Machine-learning estimates, not calculations

| formula | symmetry | system | functional | remark | result |
|---|---|---|---|---|---|
| quartz (SiO2) | P3221 | Be(Si)-O(i) complex | surrogate HSE06 | shallow levels aren't counted | (0/-) thermodynamic transition level above the valence band edge 2.65 eV |
| MgO | Fm-3m | B on Mg's site next to Y on Mg's site | ML-HSE06 | shallow levels aren't counted | (+/0) thermodynamic transition level below the conduction band edge 1.06 eV |
| HfO2 | Pca21 | interstitial Cu next to interstitial O | ML-predicted HSE06 | - | association energy for (Cu(i)–O(i))[3-] formed from Cu(i)[-] + O(i)[2-] (> 0 is attractive) 0.38 eV |
| AlN | - | O(N)-Cl(i) complex | surrogate HSE06 | shallow levels aren't counted | (+/0) thermodynamic transition level above the valence band edge 2.14 eV |
| α-Al2O3 | R-3c | Cl on O's site next to Ge on Al's site | ML-estimated HSE06 | - | association energy for (Cl(O)–Ge(Al))[2-] formed from Cl(O)[-] + Ge(Al)[-] (> 0 is attractive) 2.17 eV |
| GaN | - | chromium interstitial migration, 1+ charge state | ML-predicted r²SCAN | - | migration barrier 1.42 eV |
| bixbyite In2O3 | - | vacancy-mediated chlorine diffusion on the oxygen sublattice, 1+ charge state | ML-predicted HSE06 | - | migration barrier 2.83 eV |
| rutile SnO2 | P42/mnm | I on O's site next to N on O's site | surrogate HSE06 | - | association energy for (I(O)–N(O))[+] formed from I(O)[+] + N(O)[0] (> 0 is attractive) 0.26 eV |
| monoclinic ZrO2 | P21/c | Ta(Zr)-W(Zr) complex | ML-predicted HSE06 | shallow levels aren't counted | (-/2-) thermodynamic transition level above the valence band edge 5.21 eV |
| 4H-SiC | - | S(C)-S(Si) complex | ML-estimated HSE06 | - | association energy for neutral pair from neutral constituents (> 0 is attractive) 1.82 eV |
| ZrHfO4 | Pc | Ge(Zr)-Y(Hf) complex, an ordered alloy | ML-HSE06 | - | association energy for (Ge(Zr)–Y(Hf))[0] formed from Ge(Zr)[+] + Y(Hf)[-] (> 0 is attractive) 0.39 eV |
| ZnO | - | Be(Zn)-Sn(Zn) complex | ML-HSE06 | - | association energy for (Be(Zn)–Sn(Zn))[2+] formed from Be(Zn)[0] + Sn(Zn)[2+] (> 0 is attractive) 0.18 eV |